A fitted model's guesses (not simulated directly)

We ran ML-r2SCAN+rVV10 on Si₂Bi₄Te₅Se₅ (P2₁/c) and found that its estimated band gap Eg is 0.87 eV.

We ran ML-r2SCAN+rVV10 on amorphous Si₂₅.₃Ca₁₄.₅Al₁.₇O₄₀.₄N₁₈.₁ (remark: a learned potential made the glass) and found that its ρ is 2.83 g/cc.

We ran ML-DFT-HSE06 on V_Cu in Cu₂GaAlSe₄ (Pc) (remark: further charges may be stable) and found that its (-1/0) defect level above the top of the valence band is 0.05 eV.

When Gd₃(AlO₃)₂F₃ (C2/c) is calculated with ML-r2SCAN and HSE06, the high-frequency dielectric constant is 3.24.